amorphous Al62Ti20Co18 oxynitride with 47% N was studied in ML-r²SCAN+rVV10 (remark: a learned potential made the glass), where its ρ equals 3.72 g/cm3.
79HfO2–21TiO2 glass (mol%) was studied in ML-r²SCAN+rVV10 (remark: a learned potential made the glass), where its ρ equals 8.46 g/cm3.
Within ML-r²SCAN+rVV10, amorphous Ti55W23Al22 oxide (remark: a learned potential made the glass) is found to have a ρ of 4.54 g/cm3.
amorphous Ba53Se43Si4 oxide was studied in ML-r²SCAN+rVV10 (remark: a learned potential made the glass), where its ρ equals 4.88 g/cm3.
Within ML-r²SCAN+rVV10, As45Ge40Te15 glass (remark: a learned potential made the glass) is found to have a ρ of 5.18 g/cm3.
Si0.58B0.35Al0.07O0.583N0.805 glass was studied in ML-r²SCAN+rVV10 (remark: a learned potential made the glass), where its ρ equals 2.53 g/cm3.
Sb21Ge13Se40S26 glass was studied in ML-r²SCAN+rVV10 (remark: a learned potential made the glass), where its ρ equals 4.23 g/cm3.
94.2ZrO2–5.8Sc2O3 glass (mol%) was studied in ML-r²SCAN+rVV10 (remark: a learned potential made the glass), where its ρ equals 5.37 g/cm3.
Si0.38B0.37La0.25O1.067N0.415 glass was studied in ML-r²SCAN+rVV10 (remark: a learned potential made the glass), where its ρ equals 3.71 g/cm3.
Within ML-r2SCAN meta-GGA, glassy Fe46Zr23Si17Y14 (remark: a learned potential made the glass) is found to have a ρ of 6.15 g/cm3.
Within ML-r²SCAN+rVV10, amorphous Si68Ta32 oxide (remark: a learned potential made the glass) is found to have a ρ of 3.96 g/cm3.
Within ML-r²SCAN+rVV10, 59.6SiO2–23.4ZrO2–9.9Al2O3–7Na2O glass (mol%) (remark: a learned potential made the glass) is found to have a ρ of 2.98 g/cm3.